Properties predicted by machine learning (not simulated directly).

Formula; Theory; Electron barrier [eV]
interface between iron(110) and α-silicon nitride-structured silicon nitride (0001); ML-r2SCAN+rVV10 with HSE06 band edges; 3.73
interface between lead(111) and zinc gallate (001); ML-r2SCAN+rVV10 with HSE06 band edges; 0.74